Estimates from a network trained on simulations for real and hypothetical materials (not first-principles results):

ML-DFT (r2SCAN) predicts that Sr2Al3In [R-3m] has a shear modulus of 35.9 GPa.

ML-r²SCAN+U predicts that Zr2SnO5 [P-3] has a shear modulus of 26.5 GPa.